compound & symmetry & system & theory & remark & result \\
\hline
Ba3Lu2O5F2 & I4/mmm & - & ML-HSE06 & - & heat of formation -3.4 eV atom⁻¹ \\
La4Pt2ThTe8 & I-4 & - & ML-r²SCAN+rVV10 & - & CBM effective mass 0.9 m_0 \\
La0.5Y0.5ScO3/KSbO3 on LaAl0.5In0.5O3(001) & - & - & an ML model of a dielectric-dependent hybrid + spin-orbit coupling & this method failed a lab check & conduction band step from the first layer to the second layer -4.0 eV \\
SnWO4 & Pnna & Sn and W on each other's sites, charge: 0 & ML-r2SCAN & - & energy cost of swapping two nearby atoms 3.3 eV \\
KBaMoO5 & Cm & - & ML-r²SCAN+U & - & heat of formation -2.3 eV atom⁻¹ \\
sodium hydride (100) [Fm-3m] on carbon (100) [Fd-3m] & - & - & ML-r²SCAN+rVV10 with HSE06 band edges & - & valence band step from the substrate to the film 0.4 eV \\
Mn2Fe2F11 & Ia-3 & (110)-oriented surface, from the bulk band edges & ML-HSE06 & - & ionization potential 9.0 eV \\
amorphous Al75Li25 oxide & - & - & ML-r²SCAN+rVV10 & a learned potential made the glass & ΔE_f -3.1 eV atom⁻¹ \\
CaGe5(P2Se6)3 & P1 & - & ML-HSE06, on the structure from r²SCAN+rVV10 & - & ε_∞ (HSE06) 8.0 \\
HfGe2O6 & C2/m & - & ML-HSE06 & - & ε_inf 3.7 \\
amorphous silicon boron phosphorus oxide (Si0.47B0.4P0.13O1.865) & - & - & ML-r2SCAN & a learned potential made the glass & static dielectric constant 3.8 \\
Pb2LiUO6 & P21/c & - & ML-r2SCAN & - & predicted bandgap 1.6 eV \\